Surrogate-model predictions

[surrogate r2SCAN+rVV10] Ni2Si(101) (Pnma) deposited on PtSi(101) (Pnma): work of interfacial separation = 3.55 J m⁻²
[surrogate r2SCAN+rVV10] LuRh2(100) (Fd-3m) deposited on Mo(110) (Im-3m): work of interfacial separation = 4.37 J m⁻²
[surrogate r2SCAN+rVV10] Ni2Ge(001) (Pnma) deposited on InNbO4(010) (P2/c) (remark: this method failed a lab check: work of separation): work of interfacial separation = 1.55 J m⁻²
[surrogate r2SCAN+rVV10] Sb2Te(0001) (P-3m1) deposited on Ir(100) (Fm-3m): work of interfacial separation = 2.45 J m⁻²
[surrogate r2SCAN+rVV10] ZrTe3(10-1) (P21/m) deposited on CdGeAs2(100) (I-42d) (remark: this method failed a lab check: work of separation): work of interfacial separation = 0.49 J m⁻²
[surrogate r2SCAN+rVV10] SnO2(110) (P42/mnm) deposited on K2SnCl6(110) (Fm-3m): work of interfacial separation = 0.52 J m⁻²
[surrogate r2SCAN+rVV10] Hf5Si3(10-10) (P63/mcm) deposited on TlF(100) (Pbcm) (remark: this method failed a lab check: work of separation): work of interfacial separation = 1.27 J m⁻²
[surrogate r2SCAN+rVV10] Ca(001)–Ca-terminated CaZrO3(010) interface (remark: this method failed a lab check: a work of adhesion's change between two substrates): work of separation (WoS) = 0.86 J m⁻²
[surrogate r2SCAN+rVV10] K(100) (Im-3m) deposited on LuS(100) (Fm-3m): work of interfacial separation = 0.34 J m⁻²
[surrogate r2SCAN+rVV10] R-3m KBiS2(10-14) on P4mm BaTiO3(210): work of interfacial separation = 1.09 J m⁻²
[surrogate r2SCAN+rVV10] Ta2B(101) (I4/mcm) deposited on PbBr2(001) (Pnma) (remark: this method failed a lab check: work of separation): work of interfacial separation = 1.72 J m⁻²
[surrogate r2SCAN+rVV10] Fm-3m TiC(100) on R-3m SrCN2(01-12) (remark: this method failed a lab check: work of separation): work of interfacial separation = 0.77 J m⁻²
[surrogate r2SCAN+rVV10] Al(111) (Fm-3m) deposited on PrCd(111) (Pm-3m): work of interfacial separation = 1.97 J m⁻²
[surrogate r2SCAN+rVV10] KLaTe2(10-14) (R-3m) deposited on CaO2(001) (I4/mmm): work of interfacial separation = 0.51 J m⁻²
[surrogate r2SCAN+rVV10] F-43m ZnSe(100) on F-43m SiC(110): work of interfacial separation = 0.94 J m⁻²
[surrogate r2SCAN+rVV10] CuGaSe2(110) (I-42d) deposited on Sr2Nb2O7(010) (Cmc21): work of interfacial separation = 0.74 J m⁻²
[surrogate r2SCAN+rVV10] P42/m PdS(101) on F-43m YNiSb(110): work of interfacial separation = 2.42 J m⁻²
[surrogate r2SCAN+rVV10] P42/nmc HfO2(001) on F-43m BeTe(100): work of interfacial separation = 1.13 J m⁻²
[surrogate r2SCAN+rVV10] ScAl3(100) (Pm-3m) deposited on PdS2(001) (Pbca) (remark: this method failed a lab check: work of separation): work of interfacial separation = 1.36 J m⁻²
[surrogate r2SCAN+rVV10] Ba2SnO4(001) (I4/mmm) deposited on SrHfO3(101) (Pnma): work of interfacial separation = 2.58 J m⁻²
[surrogate r2SCAN+rVV10] Fm-3m ThGe(100) on I4/mmm K2HgO2(001) (remark: this method failed a lab check: work of separation): work of interfacial separation = 0.42 J m⁻²
[surrogate r2SCAN+rVV10] Nb5Si3(110) (I4/mcm) deposited on TaAs(001) (I41md): work of interfacial separation = 5.25 J m⁻²
[surrogate r2SCAN+rVV10] Ru2B3(10-10) (P63/mmc) deposited on SrO(100) (Fm-3m) (remark: this method failed a lab check: work of separation): work of interfacial separation = 1.19 J m⁻²
[surrogate r2SCAN+rVV10] Co(0001) (P63/mmc) deposited on V(100) (Im-3m): work of interfacial separation = 4.45 J m⁻²